Output of a DFT surrogate for real and hypothetical materials (not first-principles results):

## amorphous La69S24Sc7 oxide
ML-r2SCAN results
remark: a learned potential made the glass
energy of formation per atom: -3.3 eV per atom